Estimates, from a fitted model

Columns: ML-estimated fundamental gap [eV]; ML-estimated highest optical phonon frequency [cm-1]
Zn₂WMoO₇ | 2.51 882
CsSn0.82O0.18Br3 | 1.68 284
CaCe₄As₄Rh₂O₂₀ | 2.61 897
Zn(BiS₂)₂ | 1.37 327
LiBr₀.₉₉N₀.₀₁O₃ | 5.55 848
Sr₀.₉₉Ba₀.₀₁Zn₂Sb₂ | 0.20 178
Y₁.₇Sb₀.₃Te₃ | 0.61 181
NaRu₀.₀₅Ta₀.₉₅O₃ | 3.26 880